# Approximate values from a learned model for known or invented materials (not calculations)

[ML-r2SCAN and r2SCAN+rVV10] orthorhombic Be7Zn7TeSe19 (space group Pmm2): high-frequency dielectric constant ε∞ = 7.04
[ML-r2SCAN with HSE06 band edges] trigonal MgBe25Te26 (space group P3), Va_Mg defect (remark: further charges may be stable): (-/0) charge transition level above the VBM = 0.39 eV
[ML-hybrid DFT (HSE06)] rhombohedral GeBr (space group R-3m): estimated band gap Eg = 0.91 eV
[ML-HSE06 + SOC] Al0.375Ga0.625As0.8125Sb0.1875–In0.4375Ga0.5625As heterointerface (substrate: InP(110)) (remark: this method failed a lab check): valence band step from In0.4375Ga0.5625As to Al0.375Ga0.625As0.8125Sb0.1875 = 0.07 eV
[ML-r2SCAN+rVV10] tetragonal La2YFeBi (space group P4/mmm): bare plasma frequency ωpl = 3.88 eV
[ML-DFT (r2SCAN)] Au, single iridium impurity atom: enthalpy of dissolution of the solute from its elemental form = 1.30 eV
[ML-DFT (r2SCAN)] PtSn on AlAs(110): specific interface energy γi = 0.78 J/m2
[ML-r2SCAN+rVV10 with HSE06 band edges] Nb2Se(100) (C2/m)/La2O3(01-11) (P-3m1) interface (remark: this method failed a lab check): Schottky barrier height for electrons = 1.70 eV
[ML-DFT (r2SCAN)] amorphous Ni74Ta16B10 (remark: a learned potential made the glass): E_form = -0.13 eV atom⁻¹
[ML-hybrid DFT (HSE06)] Mn3Ga11Te6P3Se9 (space group C2): high-frequency dielectric constant ε∞ = 7.54
[ML-DFT (r2SCAN)] YB2 on Ga2AsP(001): specific interface energy γi = 0.15 J/m2
[ML-r2SCAN+rVV10] tetragonal Ca3Pt2(001) slab (space group I4/mmm): E_vac − EF = 3.07 eV
[ML-hybrid DFT (HSE06)] triclinic YTi7Si8O28(-111) slab (space group P1), from the bulk band edges: IP = 5.22 eV
[ML-r2SCAN+rVV10] monoclinic PbC10N2H8Br2 (space group C2/m): ΔEf = -0.12 eV atom⁻¹
[ML-hybrid DFT (HSE06)] tetragonal CuAlGeS4 (space group I-4), Rh_Cu defect (remark: further charges may be stable): (-/0) charge transition level above the VBM = 2.25 eV
[ML-HSE06 + SOC] In0.0625Ga0.9375As0.6875Sb0.3125–In0.8125Ga0.1875As0.75P0.25 heterointerface (substrate: InP(001)) (remark: this method failed a lab check): valence band step from In0.8125Ga0.1875As0.75P0.25 to In0.0625Ga0.9375As0.6875Sb0.3125 = 0.36 eV
[ML-DFT (r2SCAN)] CrTiTe4 (space group C2/m): rigidity modulus = 13.3 GPa
[ML-DFT (r2SCAN)] K2Po(OH)6 (space group P21) (remark: without LO-TO splitting): highest optical phonon frequency at Γ = 3775 cm^-1
[ML-DFT (LDA)] rhombohedral Y3Ni2Ir7 (space group R3m): rigidity modulus = 92 GPa
[ML-DFT (r2SCAN)] tetragonal LaZnAl3 (space group I-4m2): estimated band gap Eg = 0.00 eV
[ML-DFT (LDA)] KAl2AgSe4 (space group Pmc21): bulk modulus K = 39.7 GPa
[ML-HSE06 + SOC] GaAs–GaAs0.8125Sb0.1875 heterointerface (substrate: GaAs0.8125Sb0.1875(001)) (remark: this method failed a lab check): valence band step from GaAs0.8125Sb0.1875 to GaAs = -0.16 eV
[ML-DFT (r2SCAN)] CrZr on amorphous Al2O3 with 4.5 O/nm² between them (remark: a learned potential made the glass): unrelaxed W_sep = 2.88 J/m2
[ML-DFT (r2SCAN)] RaV2O6 (space group P-31m): me* = 2.62 m0
[ML-DFT (r2SCAN)] monoclinic Cs4SnGe6Si2(010) slab (space group Cm): IP = 3.01 eV
[ML-DFT (r2SCAN)] tetragonal LaLiBPb (space group P4/nmm): bare plasma frequency ωpl = 3.98 eV
[ML-DFT (r2SCAN)] tetragonal In32MoW7 (space group I4/m), neutral Va_In defect, in the indium-rich limit: formation energy = 0.59 eV
[ML-DD-RSH-CAM] monoclinic KYP2O7 (space group P2_1/c), K_Y defect (remark: further charges may be stable): (-/0) charge transition level above the VBM = 2.87 eV
[ML-HSE06 + SOC] GaAs–In0.75Al0.25As heterointerface (substrate: GaAs(110)) (remark: this method failed a lab check): valence band step from In0.75Al0.25As to GaAs = -0.21 eV
[ML-r2SCAN+rVV10] amorphous S53Te35Al12 (remark: a learned potential made the glass): Young's modulus = 20.8 GPa
[ML-hybrid DFT (HSE06)] triclinic Ba2H3At (space group P-1): high-frequency dielectric constant ε∞ = 4.09
[ML-r2SCAN with hybrid band edges] Al0.7Nb0.3O1.8/4H-SiC insulator-semiconductor interface (remark: a learned potential made the glass; this method failed a lab check): conduction band step from 4H-SiC to Al0.7Nb0.3O1.8 = 0.26 eV